Machine-learning estimates for possibly hypothetical materials

Task: estimate the ML-r2SCAN meta-GGA result for B$_{6}$Cr$_{2}$Ir in Fd-3m.
Answer: energy of formation -0.23 eV/atom